These calculated values have been blurred a little, so none is exact

| crystal | space group | case | theory | remark | result |
|---|---|---|---|---|---|
| diamond cubic silicon | - | nitrogen–selenium complex (NSi–SeSi) | approximate DFT-HSE06 | - | pair binding energy (neutral defects, > 0 is attractive) 1.97 eV |
| α-gallium(III) nitride | - | manganese–oxygen complex (MnGa–ON) | approximate DFT-HSE06 | - | pair binding energy (EF = Ev + Eg/2, > 0 is attractive) 0.78 eV |
| monoclinic zirconium oxide | - | yttrium–hydrogen complex (Y_Zr–H_i) | approximate DFT-HSE06 | - | pair binding energy (Y_Zr′ + H_i^• ⇌ (Y_Zr–H_i)^×, > 0 is attractive) 0.74 eV |
| monoclinic hafnium dioxide | - | lanthanum–tungsten complex (LaHf–WHf) | approximate DFT-HSE06 | - | pair binding energy (La_Hf′ + W_Hf^• ⇌ (La_Hf–W_Hf)^×, > 0 is attractive) 0.28 eV |
| C | Fd-3m | O on C's site next to interstitial C | approximate DFT-HSE06 | - | pair binding energy (neutral defects, > 0 is attractive) 9.55 eV |
| rhombohedral lanthanum aluminum oxide | - | calcium–vacancy complex (CaLa–VO) | approximate DFT-HSE06 | - | pair binding energy (neutral defects, > 0 is attractive) 3.61 eV |
| 4H-silicon carbide | - | complex formed by a vanadium-for-silicon substitution and a carbon interstitial | approximate DFT-HSE06 | - | pair binding energy (EF = Ev + Eg/2, > 0 is attractive) 2.36 eV |
| β-Ga2O3 | C2/m | Hf on Ga's site next to In on Ga's site | approximate DFT-HSE06 | - | pair binding energy (Fermi level at the host's own trapped hole's level, > 0 is attractive) 0.05 eV |
| c-indium sesquioxide | - | carbon–vacancy complex (CO–VO) | approximate DFT-HSE06 | C_O–v_O(+8) may not be converged; the host may rearrange around C_O–v_O(+8); C_O(+6) may not be converged | pair binding energy (C_O^•••••• + V_O^•• ⇌ (C_O–V_O)^••••••••, > 0 is attractive) -2.93 eV |
| zinc-blende indium(III) phosphide | - | cadmium–oxygen complex (CdIn–OP) | approximate DFT-HSE06 | - | pair binding energy (Cd_In′ + O_P^• ⇌ (Cd_In–O_P)^×, > 0 is attractive) 0.84 eV |
| wurtzite aluminum nitride | P63mc | gallium–hydrogen complex (Ga_Al–H_i) | approximate DFT-HSE06 | - | pair binding energy (Ga_Al^× + H_i′ ⇌ (Ga_Al–H_i)′, > 0 is attractive) -0.12 eV |
| monoclinic ordered Hf0.5Zr0.5O2 | Pc | aluminum–vacancy complex (AlHf–VO), an ordered alloy | approximate DFT-HSE06 | - | pair binding energy (Al_Hf′ + V_O′′ ⇌ (Al_Hf–V_O)′′′, > 0 is attractive) -0.18 eV |
| zinc-blende gallium(III) arsenide | F-43m | nitrogen–tin complex (NAs–SnGa) | approximate DFT-HSE06 | - | pair binding energy (neutral defects, > 0 is attractive) -0.1 eV |
| alpha-quartz silicon dioxide | P3221 | germanium–fluorine complex (Ge_Si–F_i) | approximate DFT-HSE06 | Ge_Si–F_i(+1) can rearrange into a lower defect; Ge_Si–F_i can rearrange into a lower defect; F_i(+1) can rearrange into a lower defect; F_i can rearrange into a lower defect | pair binding energy (p-type limit, EF = Ev, > 0 is attractive) 0.32 eV |
| c-boron arsenide | - | hydrogen–hydrogen complex (H_i–H_i) | approximate DFT-HSE06 | - | pair binding energy (neutral defects, > 0 is attractive) 2.85 eV |
| β-silicon nitride | - | magnesium–vacancy complex (MgSi–VN) | approximate DFT-HSE06 | - | pair binding energy (Mg_Si′′ + V_N^× ⇌ (Mg_Si–V_N)′′, > 0 is attractive) 1.52 eV |
| InGaZnO4 | P2/m | W on In's site next to a vacancy of In, an ordered alloy | approximate DFT-HSE06 | W_In(+3) may not be converged; the host may rearrange around v_In(0) | pair binding energy (p-type limit, EF = Ev, > 0 is attractive) 0.8 eV |
| 2H-molybdenum(IV) sulfide | P63/mmc | fluorine–niobium complex (FS–NbMo) | approximate DFT-HSE06 | - | pair binding energy (F_S^× + Nb_Mo′ ⇌ (F_S–Nb_Mo)′, > 0 is attractive) 0.5 eV |
| zinc-blende Si0.5Ge0.5 | - | phosphorus–antimony complex (PSi–SbSi), an ordered alloy | approximate DFT-HSE06 | P_Si(+1) can rearrange into a lower defect | pair binding energy (P_Si^• + Sb_Si^• + e⁻ ⇌ (P_Si–Sb_Si)^•, > 0 is attractive) 0.13 eV |
| germanium-I | - | nitrogen–tin complex (NGe–SnGe) | approximate DFT-HSE06 | - | pair binding energy (N_Ge^• + Sn_Ge^× ⇌ (N_Ge–Sn_Ge)^•, > 0 is attractive) 0.15 eV |
| α-quartz germanium oxide | P3121 | hafnium–phosphorus complex (HfGe–PGe) | approximate DFT-HSE06 | - | pair binding energy (neutral defects, > 0 is attractive) 0.27 eV |
| 2H-tungsten diselenide | - | rhenium–hydrogen complex (Re_W–H_i) | approximate DFT-HSE06 | the donor level of Re_W is probably too deep | pair binding energy (Re_W^× + H_i^× ⇌ (Re_W–H_i)^×, > 0 is attractive) 0.59 eV |